Crystal, Symmetry, Case, Method, Remark, Result
V₃Pt/BP(001) Schottky junction, -, -, ML-r2SCAN with HSE06 band edges, this method failed a lab check, electron barrier 1.05 eV
Al1 F5 Li1, "C2/c, monoclinic", missing F atom (v_F), ML-DD-RSH-CAM, further charges may be stable, transition level above valence band (0/-1) 6.74 eV
Ba5 Sc1 Sn3, "P6̄m2, hexagonal", -, ML-r2SCAN+rVV10, -, estimated band gap 0.00 eV
Sb1 Sn1, "Cmcm, orthorhombic", -, ML-r2SCAN+rVV10, -, plasma frequency 7.24 eV
"junction between GaSb₀.₄₃₇₅As₀.₅₆₂₅ and Al₀.₉₃₇₅In₀.₀₆₂₅Sb, pseudomorphic on InAs(001)", -, -, ML-HSE06 + spin-orbit coupling, this method failed a lab check, hole barrier from the first layer into the second 0.23 eV
Cu₃H₆C₃N₁₀O₁₀, "P2₁/c, monoclinic", -, ML-r2SCAN+rVV10, -, mean electron mass 17.8 m_e
Ag4 Cu3 Sr1, "Pmmm, orthorhombic", -, ML-r2SCAN, -, shear modulus 27.7 GPa
Br1 Cl1 Cu1, "Cm, monoclinic", -, ML-r2SCAN+rVV10, -, estimated band gap 0.71 eV
Ba1 Bi1 K1, "P6̄2m, hexagonal", absolute temperature 300 K, ML-r2SCAN+rVV10, -, isotopically pure lattice thermal conductivity 0.99 W/(m K)
amorphous Ge13Si12Se64Te11, -, -, ML-HSE06, a learned potential made the glass, estimated gap without tail states 2.23 eV
Hf3GaTh, Cmcm, (101) surface, ML-r2SCAN+rVV10, -, work function 3.76 eV
Ca5As2P2, Pmn21, Si on P's site, ML-r2SCAN with HSE06 band edges, further charges may be stable, transition level above valence band (0/-1) 0.43 eV
Cr3 Ga2 La6 O21, "P2₁/c, monoclinic", "(112) slab, from the bulk band edges", ML-r2SCAN, -, ionization energy 6.68 eV
B1 C3 K2 N3, "Fdd2, orthorhombic", N-site S (S_N), ML-r2SCAN with HSE06 band edges, further charges may be stable, transition level above valence band (+1/0) 2.02 eV
Ba3MgZn2Cd6Se12, P21, -, ML-HSE06, -, estimated band gap 2.22 eV
Bi1 Cs1 O2, "P3̄m1, trigonal", (101̄0) slab, ML-r2SCAN+rVV10, -, ionization energy 4.00 eV
melt-quenched amorphous Al₀.₇₆Si₀.₁₆Ba₀.₀₈O₁.₂₅₈N₀.₁₈₈, -, -, ML-r2SCAN with HSE06's shift, a learned potential made the glass; this method failed a lab check, estimated Tauc gap 5.32 eV
Al2 Ba2 La1 Sb4, "C2/m, monoclinic", (203̄) slab, ML-r2SCAN+rVV10, -, surface energy 0.57 J/m2
Mo4 O16 Pb1 Rb4, "C2/c, monoclinic", Pb-site Ba (Ba_Pb), ML-DD-RSH-CAM, further charges may be stable, transition level above valence band (+1/0) 2.60 eV
film of a-Sc₀.₈Sm₀.₂O₀.₉₁N₀.₃₉ on GaN, -, -, ML-r2SCAN with hybrid band edges, a learned potential made the glass; this method failed a lab check; 4f levels left out, electron barrier 1.04 eV
Ce(001)/polar orthorhombic hafnia-structured ZrO₂(110) interface, -, -, ML-r2SCAN+rVV10 with HSE06 band edges, -, electron barrier 1.07 eV
Cr15Nb16MoO88, R3m, -, ML-r2SCAN+rVV10, -, energy of formation -2.28 eV/atom
Co(0001) contact to 1L antimonene, -, -, ML-r2SCAN+rVV10 with HSE06 band edges, this method failed a lab check, electron barrier 0.79 eV
crystalline Zr₃Pt in contact with a-Al₂O₃, -, -, ML-r2SCAN, a learned potential made the glass, unrelaxed work of separation 3.76 J/m²
Ag2 Cu5 F1, "Immm, orthorhombic", -, ML-r2SCAN, -, plasma frequency 6.14 eV
amorphous Ge28Se19Te28S25, -, -, ML-r2SCAN with HSE06's shift, a learned potential made the glass; this method failed a lab check, estimated Tauc gap 1.09 eV
O13 Se5 Y2, "P1̄, triclinic", (011̄) slab, ML-r2SCAN+rVV10, -, surface energy 0.44 J/m2
Dy2 Mo1 O5, "P4/m, tetragonal", -, ML-r2SCAN, -, energy of formation -3.23 eV/atom
Pd1 Pt2 Ta1, "Pmmn, orthorhombic", -, ML-r2SCAN+rVV10, -, shear modulus 101 GPa
Ag1 Ba1 Ho1 Se3, "Cmcm, orthorhombic", -, ML-HSE06, 4f levels left out, estimated band gap 2.11 eV
CoSi/CdSe(101̄0) Schottky junction, -, -, ML-r2SCAN, -, interface energy 1.89 J/m²
Al1 Rh1 Ru1 Zr1, "P4mm, tetragonal", -, ML-r2SCAN, -, estimated band gap 0.00 eV